Values estimated by a neural network for known or invented materials

With ML-HSE06+SOC, we obtain for In0.5625Al0.4375As/Si on Si(001) (remark: this method failed a lab check) a VBM of In0.5625Al0.4375As relative to Si of 0.46 eV.